Under ambient conditions, USr2 has an ML-estimated formation enthalpy of -0.12 eV atom⁻¹.